Cs4BaLa2InI7 [I-4m2] by ML-r2SCAN shifted to the HSE06 gap + SOC => Δn(589 nm) 0.33
La$_{10}$Al$_{20}$Zn$_{12}$Ga$_{3}$Sn$_{9}$Pd$_{2}$ [C2/m] by ML-r2SCAN => reflectance at a wavelength of 650 nm 60.4 %
Mg$_{2}$GaSb$_{3}$O$_{11}$ [Pbcn] by ML-DD-r2SCANH with spin-orbit coupling => DD-r2SCANH minimum direct gap minus fundamental gap 0.009 eV
ScAlN2 [Pmc21] by ML-r2SCAN => r²SCAN bandgap excluding SOC 3.28 eV